Surrogate-model predictions

ML-r2SCAN gives La_C–V_C pair in charge state +1 in SiC (3C) an energy barrier for diffusion (excluding formation) of 6.27 eV.
estimated r2SCAN predicts that O_Te–V_Te pair carrying total charge -2 in CdTe (space group F-43m) (zinc-blende) has a long-range migration barrier of 1.76 eV.